A fitted model's guesses for known or invented materials (not first-principles results):

AlCuPo2 (space group I-42d, tetragonal)
functional: ML-r2SCAN+rVV10
elastic constant (C13): 40 GPa